Estimates, from a fitted model

# ML-estimated band-gap energy [eV]
As2W3O13: 3.25
CeGdS3: 1.31
Hg7.5As3.8P0.2Cl6: 1.83
NaPr2Ag3Te5: 1.12
LuBi3O6: 2.72
CuTe1.95O0.05Cl: 1.03
Cs0.08Rb0.92MnP: 1.16
In2ZrS5: 1.66
RbSe2: 1.57
As11N3 [Pbcn]: 1.03
La1.96Eu0.04O2S: 4.45
Gd0.3Sm2.7SiS6Cl: 2.75
Al0.13Cd0.87P: 1.26
Rb4PbCl6: 4.30
In0.16Ga0.84N: 2.75
PbSe0.6S0.4: 0.27